Estimates for ideal, clean interfaces

Formula & Method & Remark & Result \\
\hline
Pm-3m FeRh(100) on P6/mmm YB2(11-20) & estimated r²SCAN+rVV10 & - & ideal work of separation (W_sep) 3.55 J/m² \\
NdTe(100)/LaBr3(11-20) interface & estimated r²SCAN+rVV10 & this method failed a lab check: work of separation & ideal work of separation (W_sep) 0.5 J/m² \\
NbB(111)/ZnSb2O6(100) interface & estimated r²SCAN+rVV10 & this method failed a lab check: work of separation & ideal work of separation (W_sep) 3.58 J/m² \\
Ti2AlC(0001)/WSe2(0001) interface & estimated r²SCAN+rVV10 & this method failed a lab check: work of separation & ideal work of separation (W_sep) 1.71 J/m² \\
CuS2(100)/CuInO2(11-20) interface & estimated r²SCAN+rVV10 & this method failed a lab check: work of separation & ideal work of separation (W_sep) 0.73 J/m² \\
ZrSi(010)/SrZnF4(001) interface & estimated r²SCAN+rVV10 & this method failed a lab check: work of separation & ideal work of separation (W_sep) 1.11 J/m² \\
YbPd(110)/Mo3Si(100) interface & estimated r²SCAN+rVV10 & - & ideal work of separation (W_sep) 3.13 J/m² \\
Zn(0001) bonded to RuB2(210) & estimated r²SCAN+rVV10 & this method has passed no lab check, and failed one on pairs that react & separation work 2.27 J/m² \\
Re(0001)/ZnSe(111)B interface & estimated r²SCAN+rVV10 & this method failed a lab check: work of separation & ideal work of separation (W_sep) 1.88 J/m² \\
P21/m V2O5(001) on R-3m RbTmS2(0001) & estimated r²SCAN+rVV10 & - & ideal work of separation (W_sep) 0.57 J/m² \\
P6/mmm NbAu2(10-10) on Fddd RuAl2(001) & estimated r²SCAN+rVV10 & this method failed a lab check: work of separation & ideal work of separation (W_sep) 3.78 J/m² \\
Ir(111) bonded to MgO(001) & estimated r²SCAN+rVV10 & this method failed a lab check: a work of adhesion's change between two substrates & separation work 1 J/m² \\